Estimated by a model fitted to DFT

compound & symmetry & case & method & result \\
\hline
wurtzite zinc oxide & - & Mn$_{i}$–Nb$_{Zn}$ pair & ML-predicted HSE06 & binding energy (positive if they attract) (Nb_Zn(+1) + Mn_i(0) → Nb_Zn–Mn_i(+1)) 0.54 eV \\
4H-silicon carbide & - & K$_{i}$–C$_{i}$ pair & ML-HSE06 & binding energy (positive if they attract) (Fermi level at mid-gap) 0.65 eV \\
silicon-I & - & Si$_{i}$–F$_{Si}$ pair & estimated HSE06 & binding energy (positive if they attract) (F_Si(+1) + Si_i(0) → F_Si–Si_i(+1)) 4.2 eV \\
romarchite (tin monoxide) & - & S$_{O}$–In$_{Sn}$ pair & ML-predicted HSE06 & binding energy (positive if they attract) (In_Sn(-1) + S_O(0) + h⁺ → In_Sn–S_O(0)) 0.25 eV \\
tungstenite (tungsten disulfide) & P6$_3$/mmc & Li$_{W}$–Ca$_{W}$ pair & surrogate HSE06 & binding energy (positive if they attract) (Ca_W(-2) + Li_W(-1) → Ca_W–Li_W(-3)) 0.38 eV \\
polar orthorhombic hafnium oxide & Pca2$_1$ & Te$_{O}$–Lu$_{Hf}$ pair & ML-HSE06 & binding energy (positive if they attract) (Fermi level at the host's own trapped hole's level) 1.43 eV \\
diamond-cubic germanium & - & O$_{i}$–Te$_{Ge}$ pair & surrogate HSE06 & binding energy (positive if they attract) (Te_Ge(+2) + O_i(0) → Te_Ge–O_i(+2)) 0.11 eV \\
monoclinic ZrO2 & P21/c & F on O's site next to interstitial Cu & surrogate HSE06 & binding energy (positive if they attract) (F_O(+1) + Cu_i(+1) → F_O–Cu_i(+2)) -0.07 eV \\